Estimates, from a fitted model

Columns: ML-estimated nanoindentation hardness [GPa]; ML-estimated atomic volume [Å³]
Nb$_{0.65}$Zr$_{0.35}$Si$_2$: 11.0 15.16
Ti1.02S1.95O0.05: 1.68 19.08
NaSi3Au5: 4.03 18.16
hexagonal Nb$_2$Al$_{0.93}$Sn$_{0.07}$C [P6$_3$/mmc]: 4.72 14.52
Fe1.92Ru0.08Se: 4.08 14.86
hexagonal PtSn$_{0.85}$Sb$_{0.12}$Bi$_{0.0105}$Si$_{0.0245}$ [P6$_3$/mmc]: 5.7 19.44
Tm$_9$Nb$_5$MoO$_{29}$: 7.6 12.23
AgSbS: 1.19 25.5
TiNbC$_2$: 30.2 10.67
InCoCrFeNi: 3.20 13.38
Gd$_{0.56}$La$_{1.44}$Ni$_7$: 4.95 14.96
Al$_2$Si$_3$: 5.2 17.88
La$_2$Ir$_2$O$_7$: 9.8 12.71
Yb$_3$Ga$_5$O$_{12}$: 13.8 11.39
Hf0.9Ho0.1 [P63/mmc]: 2.26 23.1
Tl$_2$NHO$_4$: 0.67 15.51